Approximate values from a learned model

Within ML-DFT-r2SCAN, Ag1 Ca2 F1 O2 (P-4m2, tetragonal) is found to have a bulk elastic modulus of 86 GPa.

A neutral vacancy on the Cs sublattice in Cs1 O4 Pu1 (P2_1/c, monoclinic) (Cs-rich) was studied in ML-r²SCAN+U, where its ΔEf equals 5.42 eV.

Within ML-DFT-HSE06, a vacancy on the H sublattice in C15H13F (Cc, monoclinic) (remark: further charges may be stable) is found to have an acceptor level (0/-1) above Ev of 3.53 eV.

Hf2 In1 Sb3 (P-4m2, tetragonal) was studied in ML-DFT-HSE06, where its estimated band-gap energy equals 0.00 eV.

The (101) surface of Cu11 Pd2 Zn7 (I4/mmm, tetragonal) was studied in ML-RPBE, where its RPBE ΔE_ads(*H) equals -0.15 eV.

Bi2 O7 Ti1 Zr1 (P4_1, tetragonal) was studied in ML-r²SCANh, where its static dielectric constant equals 45.3.

Within ML-DFT-PBEsol, the (21-34) surface of B1 Ga3 O6 (R-3, rhombohedral) is found to have an ionisation energy of 6.64 eV.

Ga5 Hf2 O12 Sc1 (Pnnm, orthorhombic) was studied in ML-DFT-r2SCAN, where its static dielectric constant equals 16.1.